ML estimates.

- Be1 K1 P1 [P6$_3$/mmc], O$_{\mathrm{P}}$: ML-HSE06 (remark: further charges may be stable) (+/0) CTL above the VBM 1.51 eV
- thorium nitride iodide [P4/nmm], Si$_{\mathrm{N}}$: ML-r2SCAN+rVV10 with HSE06 band edges (remark: further charges may be stable) (+/0) CTL above the VBM 1.94 eV
- Sr3CaPo4O12 [R-3], Po on Ca's site: ML-r2SCAN with HSE06 band edges (remark: further charges may be stable) (+/0) CTL above the VBM 2.36 eV
- MgS [F-43m], F on S's site: ML-HSE06 (remark: further charges may be stable) (+/0) CTL above the VBM 3.64 eV
- HfNCl [P4/nmm], Nb on Hf's site: ML-HSE06 (remark: further charges may be stable) (+/0) CTL above the VBM 2.20 eV
- P1 Sb1 Sn1 Zn1 [Cc], P$_{\mathrm{Sn}}$: ML-r2SCAN+rVV10 with HSE06 band edges (remark: further charges may be stable) (+/0) CTL above the VBM 0.66 eV
- RaMg2Sb2 [P-3m1], Sb on Ra's site: ML-DD-RSH-CAM (remark: further charges may be stable) (+/0) CTL above the VBM 0.89 eV
- Al2 Ga1 N3 [Cc], O$_{\mathrm{N}}$: ML-HSE06 (remark: further charges may be stable) (+/0) CTL above the VBM 4.35 eV